Estimates, from a fitted model

# ML-estimated lattice constant c [Å]; ML-estimated room-temperature thermal conductivity [W/m·K]; ML-estimated bulk modulus K [GPa]
Sn₀.₈₃V₀.₁₂₄Nb₀.₀₃₁S₂ [P-3m1] = 10.16, 2.1, 29.9
LaAl2Rh2C [I4/mmm] = 9.03, 15, 142
Tb₂Si₃Pt [P6/mmm] = 4.899, 15, 109
K₂Si₃SnS₉ [P-3c1] = 10.92, 1.1, 24.7
Sr₂PtS₂Cl₂ [I4/mmm] = 8.13, 1.3, 40.4
Ba(CuGe)₂ [I4/mmm] = 10.60, 32, 65
KSr2C2O6F [P63/mmc] = 7.49, 1.2, 55
Cd₂GeSiP₄ [I-4] = 10.58, 9, 83
SrSnSeO₆ [P312] = 5.51, 4.8, 99
NaTbBr₄ [P-6] = 8.02, 0.69, 19.0
NdCo₁.₆₁Rh₀.₁As₂ [I4/mmm] = 10.66, 8, 87
Mg₃I₂SO₉ [P-3c1] = 9.90, 1.8, 60
MnCaInC [P63/mmc] = 13.79, 5.8, 83
Pd5ErSn3 [P63/mcm] = 7.31, 11, 121
LaMgAgAs₂ [P-3m1] = 6.61, 1.9, 60
TbYCo₁₀ [P6/mmm] = 5.69, 17, 128
Ba₃Rh₄P₁₆ [I4/mmm] = 9.33, 4.7, 77
Cs₃P [P6₃/mmc] = 10.99, 0.49, 12.9
Y0.63Lu0.37MnO3 [P63cm] = 12.26, 3.8, 163
Ba2MnCu2Se2O2 [I4/mmm] = 20.56, 1.5, 65
Mo0.52Nb0.48Se2 [R3m] = 18.39, 6.4, 51
Te0.9S0.1 [P3121] = 6.42, 1.4, 19.8
ReS₂Cl₁₂ [R-3c] = 14.17, 1.2, 11.0
LaAlRu [P4/nmm] = 7.11, 6.4, 79